Neural-network predictions for possibly hypothetical materials.

With ML-r2SCAN, we obtain for BaMn2OSe2 [C2/c] (temperature: 300) an isotopically pure average lattice thermal conductivity at room temperature (r2SCAN, BTE) of 1.9 W/(m K).

Calculations on Cu3Au3V2Se8 [R3m] with ML-r2SCAN yield an isotopically pure average lattice thermal conductivity at room temperature (r2SCAN, BTE) of 0.6 W/(m K).